crystal; symmetry; theory; specific surface energy [J m⁻²]
ScZr₃Mn₈(011̄8); No. 160; ML-r2SCAN meta-GGA; 1.89
ordered Na₀.₅Li₁.₅S(112̄0); No. 164; ML-r2SCAN meta-GGA; 0.52